These calculated values have been blurred a little, so none is exact

formula & space group & case & theory & remark & result \\
\hline
α-Al2O3 & R-3c & Zn_Al-Cu_i pair & approximate HSE06 & Zn_Al–Cu_i(+2) can rearrange into a lower defect; Zn_Al–Cu_i can rearrange into a lower defect & transition level above valence band (+2/+1) 0.91 eV \\
4H-SiC & P63mc & complex of Ti substituting for Si and a missing Si atom & approximate HSE06 & Ti_Si–v_Si(+1) can rearrange into a lower defect; Ti_Si–v_Si(0) can rearrange into a lower defect; Ti_Si–v_Si can rearrange into a lower defect & energy of the +1/0 transition above the valence band top -0.17 eV \\
quartz-type GeO2 & - & aluminum atom occupying a germanium site paired with a vacancy on the oxygen site & approximate HSE06 & - & binding energy (positive if they attract) (Al_Ge(-1) + v_O(0) → Al_Ge–v_O(-1)) -0.22 eV \\
diamond & - & O on the C sublattice with a single N atom replacing C as its nearest neighbour & approximate HSE06 & - & binding energy (positive if they attract) (N_C(0) + O_C(0) → N_C–O_C(0)) 4.63 eV \\
HfZrO4 & Pc & first-neighbour pair formed by C at a site normally held by O and the V_O defect, an ordered alloy & approximate HSE06 & the host may rearrange around C_O–v_O(+8); C_O–v_O(+8) may not be converged; the host may rearrange around C_O–v_O(+6); C_O–v_O(+6) may not be converged & ε(+8/+6) − E_V 2.01 eV \\
monoclinic Ga2O3 & - & Li substituting for Ga immediately neighbouring the Li-on-Ga substitution & approximate HSE06 & - & binding energy (positive if they attract) (Li_Ga(-2) + Li_Ga(-1) → Li_Ga–Li_Ga(-3)) 0.22 eV \\
α-quartz SiO2 & - & F_i defect in the first coordination shell of N at a site normally held by O & approximate HSE06 & N_O–F_i can rearrange into a lower defect; F_i can rearrange into a lower defect & energy gain upon N_O(-1) + F_i(-1) → N_O–F_i(-2) -1.12 eV \\
zinc-blende GaAs & - & Mg on Ga's site next to Mg on Ga's site & approximate HSE06 & - & neutral complex dissociation energy 0.13 eV \\
bulk 2H-WSe2 & - & substitutional Ta on the W site and substitutional N on the Se site side by side & approximate HSE06 & - & transition level for -1/-2 relative to the VBM 0.71 eV \\
hexagonal La2O3 & - & C_La substitution & approximate HSE06 & C_La(-5) may not be converged; C_La can rearrange into a lower defect; the host may rearrange around C_La(-5); the host may rearrange around C_La(-4) & position of the -4/-5 level above the VBM 4.51 eV \\
silicon & - & Zn atom occupying a Si site next to interstitial C & approximate HSE06 & Zn_Si–C_i(0) can rearrange into a lower defect; Zn_Si–C_i(0) has rearranged away from the named sites; the host may rearrange around Zn_Si–C_i(0); Zn_Si–C_i can rearrange into a lower defect & location of ε(0/-1) above the valence band edge 0.9 eV \\
rutile SnO2 & - & O vacancy paired with interstitial H & approximate HSE06 & the atom fills the vacancy & position of the +3/+1 level above the VBM 2.58 eV \\
wurtzite ZnO & P63mc & first-neighbour pair formed by In on the Zn sublattice and the Cl-on-O substitution & approximate HSE06 & - & energy released by the reaction Cl_O(+1) + In_Zn(+1) → Cl_O–In_Zn(+2) -0.43 eV \\
monoclinic ZrO2 & - & nearest-neighbor pair of substitutional nitrogen on the oxygen sublattice and germanium at a zirconium site & approximate HSE06 & the host may rearrange around Ge_Zr–N_O(+7); Ge_Zr–N_O(+7) may not be converged; Ge_Zr–N_O(+5) has rearranged away from the named sites & depth of the +7/+5 level below the CBM 5.17 eV \\
BN & F-43m & Zn migration by the interstitial mechanism, zinc-blende, charge +2 & approximate HSE06 & - & migration barrier (in all three dimensions) 1.44 eV \\
bulk 2H-WS2 & - & C_S-O_S complex & approximate HSE06 & C_S–O_S(0) has its parts in two layers; C_S–O_S(-1) has its parts in two layers & 0/-1 thermodynamic level below the CBM 1.51 eV \\
In0.5Ga0.5As, with In and Ga in alternate (001) planes (the real alloy is mostly random) & - & -1 state of the Br interstitial & approximate r2SCAN & - & energy barrier for diffusion (excluding formation) (within the (0 0 1) plane) 0.8 eV \\
monoclinic HfO2 & - & single Ti atom replacing Hf in the first coordination shell of F at a site normally held by O & approximate HSE06 & - & +1/0 level relative to the VBM 3.13 eV \\
AlN & - & H in interstitial configuration [+1], wurtzite & approximate HSE06 & - & hopping barrier for long-range diffusion (within the (0 0 1) plane) 0.62 eV \\
TiC & Fm-3m & Ga_Ti-V_Ti pair, rock-salt & approximate r2SCAN & The search reached its limit of time before it had tried every likely hop, so a lower path is likelier than usual; In r2SCAN the search met a form with two or more host atoms on other elements' sites, 3.9 eV under the path's top; The C atoms round a vacancy of Ti can bond to each other in many ways, of which a search meets only some & migration barrier (in all three dimensions) 7.06 eV \\
zircon, ZrSiO4 & - & +2 state of S interstitial & approximate r2SCAN & - & long-range migration barrier (along [0 0 1]) 2 eV \\
InP & F-43m & 0 state of C in interstitial configuration, zinc-blende, unpaired electrons: 2 & approximate HSE06 & If the spin changes on the way, to 0 unpaired electrons, the barrier in r2SCAN could be as low as 1.05 eV; If the spin changes on the way, to 0 unpaired electrons, the barrier in HSE06 could be as low as 1.12 eV & migration barrier (in all three dimensions) 1.65 eV \\
hafnon, HfSiO4 & - & nearest-neighbour configuration of a vacancy left by a missing Hf atom and an empty O lattice site & approximate HSE06 & the host may rearrange around v_Hf–v_O(+3); v_Hf–v_O(+3) may not be converged; the host may rearrange around v_Hf(+1) & pair binding energy (v_Hf(+1) + v_O(+2) → v_Hf–v_O(+3)) 0.89 eV \\
C-type Y2O3 & - & nearest-neighbour pair of F on the O sublattice and a single Ge atom replacing Y & approximate HSE06 & - & binding energy (attraction positive) for F_O(+1) + Ge_Y(-1) → F_O–Ge_Y(0) 1.11 eV \\
zinc-blende ZnS & F-43m & silver in place of one zinc atom & approximate HSE06 & - & position of the +1/0 level above the VBM -0.24 eV \\
bixbyite In2O3 & - & nearest-neighbour pair of one Ga atom in place of a host In atom and substitutional Ga on the In site & approximate HSE06 & - & complex binding energy, Ga_In(0) + Ga_In(0) → Ga_In–Ga_In(0) 0.1 eV \\
bulk 2H-MoS2 & - & nearest-neighbor pair of tantalum replacing a molybdenum atom and oxygen replacing a sulfur atom & approximate HSE06 & - & complex binding energy with E_F at mid-gap 0.28 eV \\
wurtzite GaN & - & Mn_Ga substitutional defect and an interstitial N atom side by side & approximate HSE06 & - & energy lowering upon pairing, Mn_Ga(-1) + N_i(+1) → Mn_Ga–N_i(0) 1.42 eV \\
anatase TiO2 & - & Al on Ti's site next to N on O's site & approximate HSE06 & - & thermodynamic +1/-2 level above the valence band 2.41 eV \\
cubic Sc2O3 & - & vacant O site immediately neighbouring a vacancy left by a missing O atom & approximate HSE06 & - & +2/+1 level relative to the VBM 3.86 eV \\
zinc-blende CdTe & - & vacancy of Te next to interstitial H & approximate HSE06 & - & energy of the +1/-1 transition below the conduction band bottom 0.21 eV \\
zinc-blende GaP & - & nearest-neighbor pair of Zn substituting for Ga and substitutional Si on the Ga sublattice & approximate HSE06 & - & binding energy (positive if they attract) (Fermi level at the conduction band's bottom) 0.3 eV \\